crystal	space group	theory	mh* [m_0]
C13H13BrCuN2O2	P-1	ML-r²SCAN+rVV10	14.7